Machine-learning estimates, not calculations

crystal; functional; work of separation [J/m²]
hexagonal Co(0001)/trigonal Co2AlSi2(0001) junction; ML-predicted r2SCAN+rVV10; 3.73
bcc Na(100)/hexagonal Co(0001) junction; ML-predicted r2SCAN+rVV10; 1.34